* rhombohedral K4RhIr3S8 (R-3m), neutral K vacancy defect, potassium-rich environment: ML-r²SCAN formation energy 2.27 eV
* trigonal Tl4WTeO12 (P321), N substituting for Te, under the most favorable growth conditions for the defect: ML-r2SCAN with HSE06 band edges (remark: further charges may be stable) formation energy with Fermi level in mid gap 5.53 eV
* orthorhombic UMn3FeC26 (Imma): ML-r²SCAN shear modulus 111 GPa
* glassy 39Nb2O5-52.9TiO2-8.1La2O3 (mol%): ML-r²SCAN (remark: a learned potential made the glass) static dielectric constant 26.9
* orthorhombic Ba3Bi4 (Cmcm): ML-r2SCAN+rVV10 estimated band gap 0.00 eV
* trigonal Ra7MgTa32O88 (P312): ML-r²SCAN formation energy -3.18 eV/atom
* TiC (100)/1L-PdS2 contact: ML-r2SCAN+rVV10 with HSE06 band edges (remark: this method failed a lab check) electron barrier 0.59 eV
* hexagonal Sm2Zn17 (P63/mmc): ML-r2SCAN, quasi-harmonic to first order mean linear thermal expansion at 300 K by r2SCAN 17.9 10⁻⁶/K
* cubic SiGe (110)/tetragonal InGaP2 (001) [zincblende (100)] heterojunction: ML-r2SCAN+rVV10 with HSE06 band edges valence offset (film less substrate) 0.62 eV
* Ca2O(SeO4) (C2/m): ML-r²SCAN static dielectric constant 8.0
* glassy Ge30Sb14Se32S24: ML-r2SCAN+D3 (remark: a learned potential made the glass) formation energy -0.17 eV/atom
* a-La0.7Al0.3O1.5 gate dielectric on Ge: ML-r2SCAN with hybrid band edges (remark: a learned potential made the glass; this method failed a lab check) electron barrier 2.94 eV